crystal  method  remark  VBO (first layer relative to the second layer) [eV]
junction between Sr₀.₅Pb₀.₅SnO₃ and CaSnO₃ on LaScO₃(001)  an ML model of a dielectric-dependent hybrid with spin–orbit coupling  this method failed a lab check  1.18